Rough figures, taken from calculations and perturbed at random

The Na_Zn substitutional defect paired with an interstitial Zn atom at nearest-neighbour distance in B4 ZnO was studied in approximate HSE06 (remark: Na_Zn–Zn_i(+1) has rearranged away from the named sites; a level of Na_Zn may be missing), where its binding energy (positive if they attract) (between neutral defects) equals 4.81 eV.

The C_N substitutional defect immediately neighbouring O occupying one N site in Si2N2O (Cmc21) was studied in approximate HSE06 (remark: C_N–O_N(0) has rearranged away from the named sites), where its binding energy, neutral complex from neutral partners equals 3.21 eV.

O on P's site next to Zn on Ga's site in zinc-blende GaP (F-43m) was studied in approximate HSE06, where its binding energy (positive if they attract) (between neutral defects) equals 1.54 eV.

Within approximate HSE06, the Mg_B-V_N pair in hexagonal BN is found to have a fixed-charge binding energy for Mg_B(-1) + v_N(+1) → Mg_B–v_N(0) of 4.35 eV.

Within approximate HSE06, a nearest-neighbor pair of a Si_As substitution and Si replacing an As atom in zinc-blende GaAs is found to have a binding energy, neutral complex from neutral partners of 0.31 eV.

A complex of Ti in place of one Al atom and substitutional Y on the Al sublattice in α-Al2O3 was studied in approximate HSE06, where its binding energy of the neutral pair equals 0.19 eV.

Magnesium at a gallium site paired with nitrogen in place of one oxygen atom in β-Ga2O3 was studied in approximate HSE06, where its binding energy of the complex formed via Mg_Ga(-1) + N_O(0) → Mg_Ga–N_O(-1) equals -0.08 eV.

Within approximate HSE06, C substituting for O beside a C atom occupying an O site in monoclinic ZrO2 (remark: a level of C_O–C_O may be missing) is found to have a defect-pair binding energy for C_O(-2) + C_O(+3) → C_O–C_O(+1) of 5.09 eV.